Surrogate-model predictions

[ML-estimated r2SCAN+rVV10] hexagonal NbGe₂(101̄0) on a rhombohedral AgScO₂(011̄2) substrate (remark: this method failed a lab check: work of separation): work per unit area to separate the interface into two free surfaces = 1.83 J/m2
[ML-estimated r2SCAN+rVV10] Fm-3m Ag(111) on Fddd SrN6(011) (remark: this method failed a lab check: work of separation): work per unit area to separate the interface into two free surfaces = 0.44 J/m2
[ML-estimated r2SCAN+rVV10] hexagonal Nb₂AlC(0001) on a tetragonal Mo₂B(211) substrate: work per unit area to separate the interface into two free surfaces = 5.53 J/m2
[ML-estimated r2SCAN+rVV10] hexagonal V₂AlC(101̄0) on a cubic Pd₁₆S₇(110) substrate: work per unit area to separate the interface into two free surfaces = 2.63 J/m2
[ML-estimated r2SCAN+rVV10] cubic ScPdSb(110) on a hexagonal LiO(112̄0) substrate: work per unit area to separate the interface into two free surfaces = 3.25 J/m2
[ML-estimated r2SCAN+rVV10] cubic Cu(100) on a hexagonal FeSn(101̄0) substrate: work per unit area to separate the interface into two free surfaces = 2.34 J/m2
[ML-estimated r2SCAN+rVV10] cubic Li(110) on an orthorhombic TiSi(210) substrate: work per unit area to separate the interface into two free surfaces = 1.79 J/m2
[ML-estimated r2SCAN+rVV10] TaN(101̄0) (P6̄m2) on a cubic LaPd₃(100) substrate: work per unit area to separate the interface into two free surfaces = 2.57 J/m2
[ML-estimated r2SCAN+rVV10] cubic ZrN(100) on a monoclinic Cu₆Sn₅(110) substrate: work per unit area to separate the interface into two free surfaces = 1.61 J/m2
[ML-estimated r2SCAN+rVV10] cubic ScPd₃(111) on a tetragonal NbPd₃(112) substrate: work per unit area to separate the interface into two free surfaces = 4.09 J/m2
[ML-estimated r2SCAN+rVV10] cubic Ir(111) on a rhombohedral B₆O(0001) substrate (remark: this method failed a lab check: work of separation): work per unit area to separate the interface into two free surfaces = 4.56 J/m2
[ML-estimated r2SCAN+rVV10] Pmn21 WTe2(001) on Fd-3m YIr2(111): work per unit area to separate the interface into two free surfaces = 1.7 J/m2
[ML-estimated r2SCAN+rVV10] tetragonal ZrSiS(001) on a rhombohedral AlF₃(011̄2) substrate (remark: this method failed a lab check: work of separation): work per unit area to separate the interface into two free surfaces = 0.45 J/m2
[ML-estimated r2SCAN+rVV10] cubic Mo(110) on a tetragonal Nb₅Te₄(110) substrate: work per unit area to separate the interface into two free surfaces = 2.26 J/m2
[ML-estimated r2SCAN+rVV10] Pnma NiGe(011) on P-62m Pd2Si(10-10): work per unit area to separate the interface into two free surfaces = 2.65 J/m2
[ML-estimated r2SCAN+rVV10] cubic TiPtGe(100) on a cubic BaZrO₃(100) substrate: work per unit area to separate the interface into two free surfaces = 1.47 J/m2